Task: estimate the ML-r²SCAN+rVV10 with HSE06 band edges result for WSSe monolayer (S side down) on a Zn(10$\bar{1}$0) electrode (remark: this method failed a lab check).
Answer: electron Schottky barrier 0.50 eV

Task: estimate the ML-r²SCAN+rVV10 with HSE06 band edges result for MoS$_2$ monolayer on a TiC(100) electrode (remark: this method failed a lab check).
Answer: electron Schottky barrier 0.49 eV

Q: What does ML-r²SCAN+rVV10 with HSE06 band edges give for monolayer α-In2Se3 (octahedral In down) on Au(100) (remark: this method failed a lab check)?
A: The electron Schottky barrier is -0.44 eV.

Task: estimate the ML-r²SCAN+rVV10 with HSE06 band edges result for monolayer ZrSe2 on TiS2 (remark: this method failed a lab check).
Answer: electron Schottky barrier 0.88 eV

Task: estimate the ML-r²SCAN+rVV10 with HSE06 band edges result for phosphorene monolayer on a Cu(110) electrode (remark: this method failed a lab check).
Answer: electron Schottky barrier 0.44 eV

Q: What does ML-r²SCAN+rVV10 with HSE06 band edges give for HfS$_2$ monolayer on a Ni(100) electrode (remark: this method failed a lab check)?
A: The electron Schottky barrier is 0.43 eV.

Q: What does ML-r²SCAN+rVV10 with HSE06 band edges give for MoSe$_2$ monolayer on a Sc(0001) electrode (remark: this method failed a lab check)?
A: The electron Schottky barrier is 0.71 eV.

Q: What does ML-r²SCAN+rVV10 with HSE06 band edges give for GaSe monolayer on a NiSi$_2$(110) electrode (remark: this method failed a lab check)?
A: The electron Schottky barrier is 1.31 eV.

Task: estimate the ML-r²SCAN+rVV10 with HSE06 band edges result for h-BN monolayer on a Ni(111) electrode (remark: this method failed a lab check).
Answer: electron Schottky barrier 2.07 eV

Task: estimate the ML-r²SCAN+rVV10 with HSE06 band edges result for BiOCl monolayer on a Cd(0001) electrode (remark: this method failed a lab check).
Answer: electron Schottky barrier -0.36 eV

Q: What does ML-r²SCAN+rVV10 with HSE06 band edges give for ZrS$_2$ monolayer on a PdTe$_2$ electrode (remark: this method failed a lab check)?
A: The electron Schottky barrier is 0.30 eV.

Q: What does ML-r²SCAN+rVV10 with HSE06 band edges give for HfSe$_2$ monolayer on a PdTe$_2$ electrode (remark: this method failed a lab check)?
A: The electron Schottky barrier is 0.27 eV.

Task: estimate the ML-r²SCAN+rVV10 with HSE06 band edges result for WSi$_2$N$_4$ monolayer on a NiTe$_2$ electrode (remark: this method failed a lab check).
Answer: electron Schottky barrier 1.59 eV

Task: estimate the ML-r²SCAN+rVV10 with HSE06 band edges result for Bi$_2$Te$_3$ monolayer on a Ni(100) electrode (remark: this method failed a lab check).
Answer: electron Schottky barrier -0.61 eV

Q: What does ML-r²SCAN+rVV10 with HSE06 band edges give for ZrNCl monolayer on an As(01$\bar{1}$2) electrode (remark: this method failed a lab check)?
A: The electron Schottky barrier is 0.22 eV.

Task: estimate the ML-r²SCAN+rVV10 with HSE06 band edges result for monolayer ZrNCl on Re(0001) (remark: this method failed a lab check).
Answer: electron Schottky barrier 0.08 eV

Task: estimate the ML-r²SCAN+rVV10 with HSE06 band edges result for PdSe$_2$ monolayer on an Al(100) electrode (remark: this method failed a lab check).
Answer: electron Schottky barrier 1.07 eV

Q: What does ML-r²SCAN+rVV10 with HSE06 band edges give for MoSe$_2$ monolayer on a HfSiS electrode (remark: this method failed a lab check)?
A: The electron Schottky barrier is 0.98 eV.

Q: What does ML-r²SCAN+rVV10 with HSE06 band edges give for MoSi$_2$N$_4$ monolayer on an As(0001) electrode (remark: this method failed a lab check)?
A: The electron Schottky barrier is 0.87 eV.

Q: What does ML-r²SCAN+rVV10 with HSE06 band edges give for monolayer WSe2 on Zn(10-10) (remark: this method failed a lab check)?
A: The electron Schottky barrier is 0.88 eV.

Task: estimate the ML-r²SCAN+rVV10 with HSE06 band edges result for SnSe$_2$ monolayer on a Pt(100) electrode (remark: this method failed a lab check).
Answer: electron Schottky barrier 0.16 eV

Q: What does ML-r²SCAN+rVV10 with HSE06 band edges give for h-BN monolayer on an In(101) electrode (remark: this method failed a lab check)?
A: The electron Schottky barrier is 2.52 eV.

Task: estimate the ML-r²SCAN+rVV10 with HSE06 band edges result for monolayer WSi2N4 on ZrTe2 (remark: this method failed a lab check).
Answer: electron Schottky barrier 2.01 eV